Note: every value here is a machine-learned estimate of the named method's result; none was calculated or measured. Some random noise has been added.

Our estimated r2SCAN estimate of the work of separation (relaxed, with the impurity staying on whichever surface gives the lower energy) for a layer of CuPd(110) on a substrate of rhombohedral perovskite-type LaAlO3(10-14) with 9.9 atoms/nm² of H sandwiched between them (remark: not checked against measurements) is 0.8 J/m².
For a system consisting of In(101) bonded to 4H-type SiC(11-20) with B at a dose of 1.0e15 cm^-2 in between (remark: this method failed its lab check), the estimated r2SCAN+rVV10 relaxed adhesion energy (work per area to split the interface, minimized over which surface keeps the impurity) is about 1.7 J/m².
Estimated r2SCAN+rVV10 | Rh(111)/rock salt-type MgO(110) with 1.0e15 F atoms per square centimetre between film and substrate (remark: this method failed a lab check: a work of adhesion's change between two substrates) | impurity-modified work of separation | about 2.4 J/m2
As for a layer of Pt(111) on a substrate of ZrO2(001) (tetragonal zirconia structure) with 1/2 ML of Zr sandwiched between them (remark: not checked against measurements), the work of separation (relaxed separated slabs minus the joined interface, per unit area, with the impurity on its preferred side) with estimated r2SCAN comes out at about 1.6 J/m².
At the estimated r2SCAN level, the interfacial work of separation (both surfaces relaxed, impurity retained by the one that binds it more strongly) for the Al3Sc(111)/B-ended HfB2(0001) (aluminium diboride structure) junction incorporating N at a coverage of 0.44 ML (remark: not checked against measurements) is about 2.08 J/m².
This section concerns the In(101)/X1 oxyorthosilicate-type La2SiO5(-101) boundary decorated with an amount of F equivalent to 1.14 ML (remark: not checked against measurements), whose work of separation in estimated r2SCAN is 1.03 J/m².
